Machine-learning estimates, not calculations

Formula & Method & Remark & Result \\
\hline
film of rubidium chloride (100) [Fm-3m] on lanthanum oxide (0001) [P-3m1] & ML-predicted r2SCAN+rVV10 & - & separation work 0.36 J m-2 \\
I4/mcm CoSn2(100) on P-3m1 PtSe2(0001) & ML-predicted r2SCAN+rVV10 & - & separation work 0.59 J m-2 \\
osmium diboride (210)/thallium(0001) interface & ML-predicted r2SCAN+rVV10 & this method has passed no lab check, and failed one on pairs that react & ideal work of separation (W_sep) 1.56 J m-2 \\
film of ScPt(110) [Pm-3m] on NbAu₂(10-11) [P6/mmm] & ML-predicted r2SCAN+rVV10 & - & separation work 3.08 J m-2 \\
film of iron platinum (101) [P4/mmm] on distrontium silicide (100) [Pnma] & ML-predicted r2SCAN+rVV10 & this method failed a lab check: work of separation & separation work 1.29 J m-2 \\
P4/nmm PbClF(001) on Fm-3m NaI(100) & ML-predicted r2SCAN+rVV10 & - & separation work 0.2 J m-2 \\
film of gold(111) [Fm-3m] on triiron aluminide (100) [Fm-3m] & ML-predicted r2SCAN+rVV10 & - & separation work 3.37 J m-2 \\
film of trivanadium silicide (100) [Pm-3n] on LaNi₂(100) [Fd-3m] & ML-predicted r2SCAN+rVV10 & - & separation work 3.54 J m-2 \\
platinum silicide (111)/aluminum(001) interface & ML-predicted r2SCAN+rVV10 & this method has passed no lab check, and failed one on pairs that react & ideal work of separation (W_sep) 2.57 J m-2 \\
film of technetium(10-10) [P6₃/mmc] on titanium(0001) [P6₃/mmc] & ML-predicted r2SCAN+rVV10 & - & separation work 5.27 J m-2 \\
Pm-3m ScPd3(100) on R-3m NaTmS2(10-14) & ML-predicted r2SCAN+rVV10 & this method failed a lab check: work of separation & separation work 1.8 J m-2 \\
film of copper aluminum ditelluride (110) [I-42d] on aluminum fluoride (10-14) [R-3c] & ML-predicted r2SCAN+rVV10 & - & separation work 0.66 J m-2 \\